A fitted model's guesses for materials that may not exist (not calculations)

[ML-r²SCAN+rVV10] Pt3Sn(111) on top of LaGaO3(120) (orthorhombic perovskite structure) (remark: this method failed a lab check): equilibrium wetting angle θ_eq = 110 deg
[ML-r²SCAN+rVV10] Na(110) on LaInO3(100) (orthorhombic perovskite structure) (remark: this method failed a lab check): equilibrium wetting angle θ_eq = 0 deg
[ML-r²SCAN+rVV10] Re(0001) on top of Ti-terminated Ti2AlN(0001) (211 MAX structure) (remark: this method failed a lab check): equilibrium wetting angle θ_eq = 41 deg
[ML-r²SCAN+rVV10] Sn(100) on SnO2(110) (rutile structure) (remark: this method failed a lab check): equilibrium wetting angle θ_eq = 7 deg
[ML-r²SCAN+rVV10] TiN(001) on top of SnO2(101) (rutile structure) (remark: this method failed a lab check): equilibrium wetting angle θ_eq = 74 deg
[ML-r²SCAN+rVV10] Li(110) on top of CaF2(110) (fluorite structure) (remark: this method failed a lab check): equilibrium wetting angle θ_eq = 65 deg
[ML-r²SCAN+rVV10] Ni(111) on MgAl2O4(001) (spinel structure) (remark: this method failed a lab check): equilibrium wetting angle θ_eq = 127 deg
[ML-r²SCAN+rVV10] Rh(001) on top of AlN(10−10) (wurtzite structure) (remark: this method failed a lab check): equilibrium wetting angle θ_eq = 90 deg
[ML-r²SCAN+rVV10] Li(110) on top of NbC(110) (rock salt structure) (remark: this method failed a lab check): equilibrium wetting angle θ_eq = 0 deg
[ML-r²SCAN+rVV10] TiAl(101) on top of Al-terminated Nb2AlC(0001) (211 MAX structure) (remark: this method failed a lab check): equilibrium wetting angle θ_eq = 53 deg
[ML-r²SCAN+rVV10] Fe(110) on top of Ti-terminated Ti2AlC(0001) (211 MAX structure) (remark: this method failed a lab check): equilibrium wetting angle θ_eq = 46 deg
[ML-r²SCAN+rVV10] Sb(0001) on top of C(0001) (graphite structure) (remark: this method failed a lab check): equilibrium wetting angle θ_eq = 96 deg
[ML-r²SCAN+rVV10] Tl(0001) on top of MgF2(100) (rutile structure) (remark: this method failed a lab check): equilibrium wetting angle θ_eq = 119 deg
[ML-r²SCAN+rVV10] W(110) on RuO2(101) (rutile structure) (remark: this method failed a lab check): equilibrium wetting angle θ_eq = 82 deg
[ML-r²SCAN+rVV10] In(101) on top of WO2(111) (tugarinovite structure) (remark: this method failed a lab check): equilibrium wetting angle θ_eq = 33 deg
[ML-r²SCAN+rVV10] W(110) on top of SrO-terminated SrTiO3(001) (cubic perovskite structure) (remark: this method failed a lab check): equilibrium wetting angle θ_eq = 135 deg
[ML-r²SCAN+rVV10] CuZn(110) on top of Al-terminated Ta2AlC(0001) (211 MAX structure) (remark: this method failed a lab check): equilibrium wetting angle θ_eq = 31 deg
[ML-r²SCAN+rVV10] Tl(0001) on top of NiGe(111) (MnP structure) (remark: this method failed a lab check): equilibrium wetting angle θ_eq = 1 deg
[ML-r²SCAN+rVV10] CoAl(110) on ZnWO4(010) (wolframite structure) (remark: this method failed a lab check): equilibrium wetting angle θ_eq = 127 deg
[ML-r²SCAN+rVV10] Sr(111) on top of Li2SiO3(100) (lithium metasilicate structure) (remark: this method failed a lab check): equilibrium wetting angle θ_eq = 86 deg
[ML-r²SCAN+rVV10] Al(001) on top of KTaO3(110) (cubic perovskite structure) (remark: this method failed a lab check): equilibrium wetting angle θ_eq = 96 deg
[ML-r²SCAN+rVV10] Tl(0001) on top of NbC(001) (rock salt structure) (remark: this method failed a lab check): equilibrium wetting angle θ_eq = 0 deg
[ML-r²SCAN+rVV10] Au(001) on W2C(101) (ζ-Fe2N structure) (remark: this method failed a lab check): equilibrium wetting angle θ_eq = 0 deg
[ML-r²SCAN+rVV10] Ag(111) on top of Ru-terminated RuSi(111) (caesium chloride structure) (remark: this method failed a lab check): equilibrium wetting angle θ_eq = 22 deg